* amorphous Ge0.9Ti0.1O1.24N0.51: ML-r2SCAN+rVV10 (remark: a learned potential made the glass) density 4.21 g/cm³
* Nb8Zr [P-31m]: ML-r2SCAN meta-GGA bulk modulus 159 GPa